# Surrogate-model predictions for real and hypothetical materials

compound; method; remark; static dielectric constant
a-(SiO2)0.694(ZnO)0.135(BaO)0.135(La2O3)0.036; ML-r2SCAN; a learned potential made the glass; 7.6
amorphous Sn40Ga23In19Zn18 oxide; ML-r2SCAN; a learned potential made the glass; 14.4
a-Ba44N29H27 (mass density 2.004 g cm⁻³); ML-r2SCAN; a learned potential made the glass; 16.0
a-(ZrO2)0.52(HfO2)0.31(SiO2)0.17; ML-r2SCAN; a learned potential made the glass; 18.0
Si0.87Al0.13O0.74N0.8 glass; ML-r2SCAN; a learned potential made the glass; 6.80
a-(SiO2)0.734(Al2O3)0.165(P2O5)0.101; ML-r2SCAN; a learned potential made the glass; 4.35
a-(ZnO)0.761(Ga2O3)0.087(MgO)0.152; ML-r2SCAN; a learned potential made the glass; 11.6
a-(ZnO)0.6(GeO2)0.3(WO3)0.1; ML-r2SCAN; a learned potential made the glass; 11.5
a-Si9B40C40H11 (at.%, mass density 1.457 g cm⁻³); ML-r2SCAN; a learned potential made the glass; 7.8
a-(HfO2)0.671(Lu2O3)0.242(SiO2)0.087; ML-r2SCAN; a learned potential made the glass; 16.2
a-(Nb2O5)0.429(SiO2)0.571; ML-r2SCAN; a learned potential made the glass; 11.6
a-Si0.69La0.18W0.13O0.646N0.929; ML-r2SCAN; a learned potential made the glass; 12.3
a-(Ta2O5)0.333(HfO2)0.36(SiO2)0.307; ML-r2SCAN; a learned potential made the glass; 13.1
a-Ti0.79B0.21O1.048N0.564; ML-r2SCAN; a learned potential made the glass; 27.5
amorphous Sn51In32Ga17 oxide; ML-r2SCAN; a learned potential made the glass; 14.8
amorphous Y35Te35Zr30 oxide; ML-r2SCAN; a learned potential made the glass; 18.3
amorphous La82P13Y5 oxide; ML-r2SCAN; a learned potential made the glass; 23.2
a-(Al2O3)0.242(CaO)0.447(SiO2)0.311; ML-r2SCAN; a learned potential made the glass; 8.7
a-Si35C41N18H6 (at.%, mass density 2.497 g cm⁻³); ML-r2SCAN; a learned potential made the glass; 10.1
a-(SiO2)0.779(La2O3)0.128(MgO)0.058(K2O)0.035; ML-r2SCAN; a learned potential made the glass; 8.3
a-(Y2O3)0.452(HfO2)0.387(B2O3)0.161; ML-r2SCAN; a learned potential made the glass; 16.4
amorphous Ga64Zr36 oxide; ML-r2SCAN; a learned potential made the glass; 15.4
a-Si0.82Al0.18O0.078N1.221; ML-r2SCAN; a learned potential made the glass; 8.8
a-(ZrO2)0.674(HfO2)0.202(Sc2O3)0.067(Nb2O5)0.056; ML-r2SCAN; a learned potential made the glass; 22.9
amorphous Y41Si32Bi27 oxide; ML-r2SCAN; a learned potential made the glass; 15.5
amorphous Hf67Zn33 oxynitride with 16% N; ML-r2SCAN; a learned potential made the glass; 19.7
a-Si0.74Ti0.16B0.1O0.955N0.663; ML-r2SCAN; a learned potential made the glass; 7.39
amorphous Zn57Al22Ge12In9 oxide; ML-r2SCAN; a learned potential made the glass; 11.4
a-(Ta2O5)0.65(Bi2O3)0.24(Al2O3)0.11; ML-r2SCAN; a learned potential made the glass; 19.6
amorphous Ge16W22Si12Te50; ML-r2SCAN; a learned potential made the glass; 17.5
a-Ge32Te15S53; ML-r2SCAN; a learned potential made the glass; 8.5
amorphous Ti62Nb38 oxide; ML-r2SCAN; a learned potential made the glass; 29.1